a-Si₀.₉Ca₀.₁O₀.₄₄N₀.₉₇
functional: ML-r2SCAN+rVV10
remark: a learned potential made the glass
formation energy relative to the pure elements: -1.6 eV/atom

a-Y₀.₆Sr₀.₄O₀.₄₇N₀.₅₅
functional: ML-r2SCAN+rVV10
remark: a learned potential made the glass
formation energy relative to the pure elements: -2.2 eV/atom

a-K₇As₃₀Sb₃₇Se₂₆ (at.%)
functional: ML-r2SCAN+rVV10
remark: a learned potential made the glass
formation energy relative to the pure elements: -0.1 eV/atom

a-ZrO₂–Ta₂O₅–TiO₂ (52.8 mol% ZrO₂, 22.7 mol% Ta₂O₅, 24.5 mol% TiO₂)
functional: ML-r2SCAN+rVV10
remark: a learned potential made the glass
formation energy relative to the pure elements: -3.3 eV/atom

amorphous Co67Si21Fe12
functional: ML-r2SCAN
remark: a learned potential made the glass
formation energy relative to the pure elements: -0.1 eV/atom

amorphous Si49P27K24 oxide
functional: ML-r2SCAN+rVV10
remark: a learned potential made the glass
formation energy relative to the pure elements: -2.7 eV/atom

a-Si₀.₈₃Zr₀.₁₇O₀.₅₈N₀.₉₅
functional: ML-r2SCAN+rVV10
remark: a learned potential made the glass
formation energy relative to the pure elements: -1.8 eV/atom

amorphous Zr48Al27Ni25
functional: ML-r2SCAN
remark: a learned potential made the glass
formation energy relative to the pure elements: -0.3 eV/atom

amorphous Zn62Ag31P7 oxide
functional: ML-r2SCAN+rVV10
remark: a learned potential made the glass
formation energy relative to the pure elements: -1.4 eV/atom

a-Ga₂O₃–GeO₂–WO₃ (30.7 mol% Ga₂O₃, 37.9 mol% GeO₂, 31.4 mol% WO₃)
functional: ML-r2SCAN+rVV10
remark: a learned potential made the glass
formation energy relative to the pure elements: -2.0 eV/atom

amorphous As1Se88Te11
functional: ML-r2SCAN+rVV10
remark: a learned potential made the glass
formation energy relative to the pure elements: 0.1 eV/atom

amorphous In31Te44Se25
functional: ML-r2SCAN+rVV10
remark: a learned potential made the glass
formation energy relative to the pure elements: -0.3 eV/atom

a-Ge₁₄Te₇Se₂₇S₅₂ (at.%)
functional: ML-r2SCAN+rVV10
remark: a learned potential made the glass
formation energy relative to the pure elements: 0.0 eV/atom

amorphous Hf82Zn13Nb5 oxide
functional: ML-r2SCAN+rVV10
remark: a learned potential made the glass
formation energy relative to the pure elements: -3.5 eV/atom

Co₆₇W₁₄Ta₆B₁₃ metallic glass (at.%)
functional: ML-r2SCAN
remark: a learned potential made the glass
formation energy relative to the pure elements: 0.1 eV/atom

Fe₇₃Zr₁₅Ni₁₂ metallic glass (at.%)
functional: ML-r2SCAN
remark: a learned potential made the glass
formation energy relative to the pure elements: 0.0 eV/atom

amorphous Sb34Al17Te49
functional: ML-r2SCAN+rVV10
remark: a learned potential made the glass
formation energy relative to the pure elements: -0.1 eV/atom

a-ZrO₂–BaO (93 mol% ZrO₂, 7 mol% BaO)
functional: ML-r2SCAN+rVV10
remark: a learned potential made the glass
formation energy relative to the pure elements: -3.7 eV/atom

a-Ge₁₇Te₂₇Se₂₂S₃₄ (at.%)
functional: ML-r2SCAN+rVV10
remark: a learned potential made the glass
formation energy relative to the pure elements: -0.1 eV/atom

amorphous Si62Hf20Ta18 oxide
functional: ML-r2SCAN+rVV10
remark: a learned potential made the glass
formation energy relative to the pure elements: -3.1 eV/atom

a-Zn₁₇Te₂₈Se₅₅ (at.%)
functional: ML-r2SCAN+rVV10
remark: a learned potential made the glass
formation energy relative to the pure elements: -0.1 eV/atom

a-Ta₂O₅–SrO (85.2 mol% Ta₂O₅, 14.8 mol% SrO)
functional: ML-r2SCAN+rVV10
remark: a learned potential made the glass
formation energy relative to the pure elements: -3.1 eV/atom

a-Sb₁₆Te₅₈Se₂₆ (at.%)
functional: ML-r2SCAN+rVV10
remark: a learned potential made the glass
formation energy relative to the pure elements: 0.0 eV/atom

a-Si₀.₈₄Ge₀.₁₆O₁.₁₉N₀.₅₄
functional: ML-r2SCAN+rVV10
remark: a learned potential made the glass
formation energy relative to the pure elements: -2.1 eV/atom

Fe₈₇Co₄B₉ metallic glass (at.%)
functional: ML-r2SCAN
remark: a learned potential made the glass
formation energy relative to the pure elements: 0.1 eV/atom

amorphous Ti68Ge19Nb13 oxide
functional: ML-r2SCAN+rVV10
remark: a learned potential made the glass
formation energy relative to the pure elements: -2.9 eV/atom

a-Si₀.₆₄Al₀.₂₉Zr₀.₀₇O₁.₃₃N₀.₃₅
functional: ML-r2SCAN+rVV10
remark: a learned potential made the glass
formation energy relative to the pure elements: -2.6 eV/atom

amorphous In74Ga18Sn8 oxide
functional: ML-r2SCAN+rVV10
remark: a learned potential made the glass
formation energy relative to the pure elements: -1.8 eV/atom

a-ZnO–SnO₂–WO₃ (48 mol% ZnO, 44 mol% SnO₂, 8 mol% WO₃)
functional: ML-r2SCAN+rVV10
remark: a learned potential made the glass
formation energy relative to the pure elements: -1.7 eV/atom

a-SnO₂–WO₃–In₂O₃ (46.2 mol% SnO₂, 44 mol% WO₃, 9.9 mol% In₂O₃)
functional: ML-r2SCAN+rVV10
remark: a learned potential made the glass
formation energy relative to the pure elements: -2.0 eV/atom

amorphous Al43B38P19 oxide
functional: ML-r2SCAN+rVV10
remark: a learned potential made the glass
formation energy relative to the pure elements: -2.8 eV/atom

a-Hf₅₄B₄₆ (at.%, 2.137 g/cm3)
functional: ML-r2SCAN+rVV10
remark: a learned potential made the glass
formation energy relative to the pure elements: -0.3 eV/atom